Estimated by a model fitted to DFT

| crystal | theory | remark | interface separation energy [J/m²] |
|---|---|---|---|
| Fd-3m YNi2(111) deposited on Fm-3m ScSb(100) | ML-predicted r2SCAN+rVV10 | - | 2.02 |
| P6_3/mmc Mg(0001) deposited on Pa-3 PdSb2(111) | ML-predicted r2SCAN+rVV10 | - | 2.26 |
| Fm-3m YP(100) on I-42d ZnSnAs2(100) | ML-predicted r2SCAN+rVV10 | this method failed a lab check: work of separation | 1.14 |
| Fm-3m VN(100) deposited on F-43m GaAs(100) | ML-predicted r2SCAN+rVV10 | this method failed a lab check: work of separation | 1.18 |
| Fm-3m LaSb(100) deposited on P4/nmm LaOBr(001) | ML-predicted r2SCAN+rVV10 | this method failed a lab check: work of separation | 0.23 |
| Pmmn Cu3Al(021) deposited on R-3m RbLuSe2(10-11) | ML-predicted r2SCAN+rVV10 | this method failed a lab check: work of separation | 0.62 |
| Pbcn FeAl3Si2(001) on P63/mmc PtSn(10-11) | ML-predicted r2SCAN+rVV10 | - | 3.55 |
| C2/m Ni3Sn4(100) on Pm-3m PrMg(100) | ML-predicted r2SCAN+rVV10 | - | 2.94 |
| R-3c LaCuO3(01-12) deposited on Fd-3m YPt2(100) | ML-predicted r2SCAN+rVV10 | - | 5.35 |
| I4_1/amd Mo2N(100) deposited on Fm-3m NdS(100) | ML-predicted r2SCAN+rVV10 | - | 2 |
| P6/mmm AlB2(10-11) deposited on Fd-3m ScNi2(111) | ML-predicted r2SCAN+rVV10 | - | 4.09 |
| P4/mbm V3B2(100) on I4/mmm ZrAl3(101) | ML-predicted r2SCAN+rVV10 | - | 4.25 |
| Fm-3m Rh(111) deposited on P-1 Te3SeO8(001) | ML-predicted r2SCAN+rVV10 | this method failed a lab check: work of separation | 0.9 |
| Pmn21 WTe2(001) on Fm-3m HfC(100) | ML-predicted r2SCAN+rVV10 | - | 0.57 |
| P21/c MoO2(010) on R-3 ZnSnF6(01-12) | ML-predicted r2SCAN+rVV10 | this method failed a lab check: work of separation | 0.88 |
| Fd-3m LiZn(111) deposited on P4_2/mnm CoGa3(111) | ML-predicted r2SCAN+rVV10 | - | 1.86 |
| Pnma HfSi(110) deposited on F-43m SiC(110) | ML-predicted r2SCAN+rVV10 | this method failed a lab check: work of separation | 3.03 |
| Fm-3m LaH2(111) deposited on P6_3/mmc Tm(10-10) | ML-predicted r2SCAN+rVV10 | - | 1.67 |
| I4/mcm Mo2B(211) deposited on Pm-3m CsCl(100) | ML-predicted r2SCAN+rVV10 | this method failed a lab check: work of separation | 0.78 |
| P4/mcc TaTe4(100) deposited on Pnma ZrPtGe(001) | ML-predicted r2SCAN+rVV10 | - | 1.28 |
| Pm-3m Pd3Sn(110) deposited on P4/nmm LaSF(001) | ML-predicted r2SCAN+rVV10 | this method failed a lab check: work of separation | 1.61 |
| P6_3/mmc Ho(0001) deposited on Pm-3m HfRu(100) | ML-predicted r2SCAN+rVV10 | - | 4.21 |
| I-4 Zr3Te(100) deposited on Fm-3m Rh2P(100) | ML-predicted r2SCAN+rVV10 | - | 4.26 |
| Pm-3m ScPd3(110) deposited on F-43m GaP(110) | ML-predicted r2SCAN+rVV10 | this method failed a lab check: work of separation | 2.42 |
| R3m NiS(02-21) deposited on P6_3/mcm Zr5Al3C(10-10) | ML-predicted r2SCAN+rVV10 | - | 3.25 |
| Fddd RuAl2(111) deposited on F-43m InSb(100) | ML-predicted r2SCAN+rVV10 | - | 1.4 |
| Fm-3m YH2(110) deposited on P-6m2 MoP(10-11) | ML-predicted r2SCAN+rVV10 | - | 2.32 |
| Cmcm LaRh(001) deposited on Imma Zn2SnO4(001) [spinel (100)] | ML-predicted r2SCAN+rVV10 | this method failed a lab check: work of separation | 2.93 |
| Fm-3m YSe(100) on P63/mmc MoS2(0001) | ML-predicted r2SCAN+rVV10 | this method failed a lab check: work of separation | 0.9 |
| Pmmn Cu3Al(001) deposited on I-42d CuAlSe2(110) | ML-predicted r2SCAN+rVV10 | this method failed a lab check: work of separation | 1.07 |
| Pm-3m SrHg(110) deposited on P-4m2 CdZnTe2(100) [zincblende (110)] | ML-predicted r2SCAN+rVV10 | this method failed a lab check: work of separation | 1.11 |
| P4_2/nmc ZrO2(100) deposited on Pm-3m Na3OCl(110) | ML-predicted r2SCAN+rVV10 | - | 1.71 |